Compound, Space group, Theory, ΔE_f [eV per atom]
Yb-Co-Ga compound Yb2Co3Ga9, "Cmcm, no. 63", ML-r2SCAN, -0.41
CaZnAsF, I41/amd, ML-r2SCAN, -2.06
BaMn3Al2InCo5Si2, "P-3m1, no. 164", ML-r2SCAN, -0.29
Lu4TiGe3O14, "Fdd2, no. 43", ML-r2SCAN, -3.01
palladium zirconium oxide (Pd2ZrO6), "C2/m, no. 12", ML-r2SCAN, -1.49
HfZr2Sc6Mn3Co21, "Amm2, no. 38", ML-r2SCAN, -0.22
Hf-Rh-Bi compound Hf6RhBi2, "P-62m, no. 189", ML-r2SCAN, -0.38
Ba-Pt-Al compound BaPt3Al2, "P6/mmm, no. 191", ML-r2SCAN, -1.05
Y-Mg-Sn-Ir compound Y17Mg2Sn7Ir6, "I4/mcm, no. 140", ML-r2SCAN, -0.84
Ac-Pt-Ga compound AcPtGa3, "I4mm, no. 107", ML-r2SCAN, -0.88
Y4In5Ga2, P2/m, ML-r2SCAN, -0.60
Rb6Co2O7, P21/c, ML-r2SCAN+U, -1.42
Na3Lu4YAg2O10, "R-3m, no. 166", ML-r2SCANh, -2.83
Ba-Ca-Al-Zn compound BaCaAl5Zn5, "I4mm, no. 107", ML-r2SCAN, -0.27
As2H10N6O, "P-1, no. 2", ML-r2SCAN+rVV10, -0.32
Ru2Si3, P21/c, ML-r2SCAN, -0.59